Machine-learned estimates follow: all values approximate what the named method would give, and none is a calculation or measurement. Some random noise has been added.

If you need the binding energy (positive if they attract) (between neutral defects) for a defect pair of Au incorporated on the Ce sublattice and Se incorporated on the O sublattice in fluorite cerium(IV) oxide, ML-predicted HSE06 gives 1.61 eV.
The short answer is that the ML-predicted r²SCAN bulk-to-interface segregation energy for an interstitial Mn atom sitting between the Mo$_{3}$Si (A15) film and the Ge (111) surface (remark: an idealized interface) is -4.0 eV.
ML-predicted r²SCAN predicts the interface segregation energy (referenced to the dopant inside the semiconductor, negative if the best interface site attracts it) for Al at a site normally held by Si at the TiAl$_{2}$/Si (111) interface (remark: an idealized interface) to be -1.46 eV.
Checked the ML-predicted HSE06 binding energy (positive if they attract) (between neutral defects) for the molybdenum-sodium pair (Mo_In–Na_In) in CuAu-I ordered In₀.₅Ga₀.₅As (chemically ordered alloy) and got 0.8 eV.
If ML-predicted HSE06 is used for a Na interstitial defect neighboring substitutional Si on the O site in corundum (Al₂O₃), the resulting pair binding energy (neutral pair from neutral constituents, isolated defects minus complex) is 3.90 eV.
The entry for an interface holding B at a coverage of 0.40 ML between Ir (001) and LiTaO$_{3}$ (10-10) (lithium niobate type) (remark: this method failed a lab check: a work of adhesion's change between two substrates) records the ML-predicted r2SCAN+rVV10 relaxed work of separation (impurity left on the energetically preferred surface) as 2.15 J m⁻².
Property: binding energy (positive if they attract) (between neutral defects); system: the H_O-Cu_i associate in rutile (TiO2); ML-predicted HSE06 value: 2.2 eV.
The ML-predicted r²SCAN result for the dopant segregation energy (positive if the dopant prefers the semiconductor interior to every interface site) of an interface between TiIr and Si (110) containing interstitial S (remark: an idealized interface) is about -1.6 eV.
Using ML-predicted HSE06, we find that the association energy (neutral defects, energy cost of separating the pair) for a nearest-neighbor Bi_Sn–Zr_i pair in rutile tin(IV) oxide (P42/mnm) is about 1.82 eV.
Applied to an interstitial Au atom at the interface of Ge (110) with an overlayer of PtSi (remark: an idealized interface), ML-predicted r²SCAN gives the dopant segregation energy (best interface site relative to the semiconductor interior, negative if the interface is preferred) as about -2.66 eV.
The ML-predicted r²SCAN value of the segregation energy (final minus initial energy as the dopant leaves the semiconductor interior for the best interface site) for Ta at an interstitial site at an interface site in the Sr/Si (110) stack (remark: an idealized interface) is -1.1 eV.
In this work, the impurity-modified work of separation for the TiN (001)/WC-terminated W$_{2}$C (110) (ζ-Fe2N type) junction incorporating 1/4 ML of P (remark: this method has passed no lab check, and failed one on pairs that react) at the ML-predicted r2SCAN+rVV10 level is about 1.20 J m⁻².
The binding energy of the complex for neutral defects (positive means attraction) that ML-predicted HSE06 assigns to a N monovacancy neighboring Cu at the N position in sinoite (disilicon dinitride oxide) is about 2.42 eV.
Using ML-predicted HSE06, we find that the binding energy of the complex (neutral defects, positive if bound) for the Br_O–Clᵢ complex in tetragonal germania is 1.8 eV.
